Properties predicted by machine learning for materials that may not exist.

Formula, Theory, Remark, E_c − E_F at the interface [eV]
Pm-3m CoAl(100) contact to P-4m2 CdZnTe₂(001) [zincblende (100)], ML-r2SCAN+rVV10 with HSE06 band edges, this method failed a lab check, 0.8